According to ML-r2SCAN, CdAlBiTe (space group Pca2₁, No. 29) (evaluated at temperature T = 300 K) has a κph of 3.05 W/m·K.
According to ML-r2SCAN, ZrRh₂GeSi (space group P4/nmm, No. 129) has a real part ε1 of the complex permittivity for 633 nm light of 2.3.
According to ML-r²SCAN+rVV10 shifted to the HSE06 gap, Ba₃Mn₄V₂SeS₈ (space group C2/c, No. 15) has a limiting efficiency of a 0.5-micrometre-thick solar cell based on the direct absorption spectrum of 13.7 %.
At the ML-r2SCAN level, HfTi₂Pd₄Sb₄ (space group I4̄2m, No. 121) shows an in-plane electron effective mass m*ab of 1.52 m0.
At the ML-r2SCAN level, AlGeO3 (space group P-31m) shows a largest phonon frequency in the Brillouin zone of 860 cm^-1.
According to ML-r2SCAN, SrAg6Ge2 (space group P4/mmm) has an imaginary part of the dielectric constant due to interband transitions at 1.5 eV of 18.6.
According to ML-r2SCAN, Pt₂AlGeSe₈ (space group P2/m, No. 10) has a modulus of elasticity in tension of 60 GPa.
At the ML-r²SCAN with HSE06 band edges level, Si_N in Al₂(CN₂)₃ (space group R3̄c, No. 167) (remark: further charges may be stable) shows a trap depth Ec − Et (+/0) of 1.63 eV.
At the ML-r²SCAN with HSE06 band edges level, Hᵢ in cubic hafnium pyrovanadate (space group Pa3̄, No. 205) (in the growth environment that most promotes this defect) (remark: further charges may be stable) shows a defect formation energy ΔHD,q (q = +1, EF = EV) of -2.38 eV.
According to ML-r2SCAN, VCo4H5 (space group I4/m) has an average volume per atom of 7.56 A^3/atom.
According to ML-r2SCAN, LaMgMn6Fe4Si7 (space group P-1) has a phonon zero-point energy EZP of 44.7 meV/atom.
At the ML-r²SCAN+rVV10 shifted to the HSE06 gap level, CsPmS₂ (space group R3̄m, No. 166) shows a limiting efficiency of a 0.5-micrometre-thick solar cell based on the direct absorption spectrum of 1.1 %.
According to ML-r2SCAN, YIr₃Si₂ (space group P6/mmm, No. 191) has an imaginary part of the dielectric function at 633 nm of 16.4.
At the ML-r²SCAN+rVV10 level, Cs₇PrNd₇SiO₁₆ (space group R3̄m, No. 166) shows a reflectivity at 550 nm of 8.1 %.
At the ML-r²SCAN and r²SCAN+rVV10 level, GeBr2 (space group P63mc) shows a reflectance R (hν < Eg) of 0.164.
According to ML-r2SCAN, La₂Nd₃Zn₄Pd₃Au₃ (space group C2/m, No. 12) has a perceptual lightness L* of 79.0.